Specification: ML-estimated band gap of Ag2SnTe3, 0.26 eV
Specification: ML-estimated band gap of Na₂PtF₃, 1.90 eV
Specification: ML-estimated band gap of TeICl, 1.68 eV
Specification: ML-estimated band gap of As₀.₉B₀.₇₇In₀.₂₃Sb₀.₁, 1.24 eV